Estimated by a model fitted to DFT

Formula, Functional, Remark, Result
I4/mcm CoSn2(101) on P63/mmc GaS(0001), ML-r2SCAN+rVV10, this method failed a lab check: work of separation, work of interfacial separation 0.2 J m⁻²
Al(111) on NiSi(011) (MnP structure), ML-r2SCAN+rVV10, "this method has passed no lab check, and failed one on pairs that react", work of separation (WoS) 2.3 J m⁻²
ThN (111) (Fm3̄m)/SrY₂O₄ (100) (Pnma) junction, ML-r2SCAN+rVV10, this method failed a lab check: work of separation, work of interfacial separation 1.3 J m⁻²
YSi₂ (112̄0) (P6/mmm)/CdF₂ (111) (Fm3̄m) junction, ML-r2SCAN+rVV10, this method failed a lab check: work of separation, work of interfacial separation 0.9 J m⁻²
Co (100) (Fm3̄m)/Cu₂CdSnTe₄ (001) (I4̄2m) junction, ML-r2SCAN+rVV10, this method failed a lab check: work of separation, work of interfacial separation 2 J m⁻²
Fd-3m ZrW2(110) on R-3c Ga2O3(01-12), ML-r2SCAN+rVV10, this method failed a lab check: work of separation, work of interfacial separation 3 J m⁻²
BaF₂ (111) (Fm3̄m)/Na₂O (110) (Fm3̄m) junction, ML-r2SCAN+rVV10, -, work of interfacial separation 0.8 J m⁻²
I4/mcm Ta5Ge3(110) on Fm-3m K2Te(110), ML-r2SCAN+rVV10, this method failed a lab check: work of separation, work of interfacial separation 1 J m⁻²
NiAl (110) (Pm3̄m)/Lu₂Ti₂O₇ (110) (Fd3̄m) junction, ML-r2SCAN+rVV10, this method failed a lab check: work of separation, work of interfacial separation 0.9 J m⁻²
Fm-3m ScSb(100) on F-43m YPtSb(100), ML-r2SCAN+rVV10, this method failed a lab check: work of separation, work of interfacial separation 1.5 J m⁻²
TiGa₃ (001) (I4/mmm)/PbTiO₃ (110) (Pm3̄m) junction, ML-r2SCAN+rVV10, this method failed a lab check: work of separation, work of interfacial separation 2.1 J m⁻²
I4/mcm W5Si3(100) on P6/mmm YSi2(11-20), ML-r2SCAN+rVV10, -, work of interfacial separation 2.2 J m⁻²